# A fitted model's guesses for materials that may not exist (not calculations)

ML-r2SCAN+rVV10 run on LaS3 (2L) (remark: this method failed a lab check) finished: work of separation = 0.303 J/m²
ML-r2SCAN run on Nb3Rh2Au (Imm2) finished: shear modulus = 79 GPa
ML-r2SCAN+U+rVV10 run on hexagonal KAgGeI4 (#174) finished: hole mass = 1.32 m_e
ML-r2SCAN+rVV10 with HSE06 band edges run on MgMoN2 (0001) (P63/mmc)/ZnWO4 (010) (P2/c) interface finished: valence offset (film less substrate) = 4.28 eV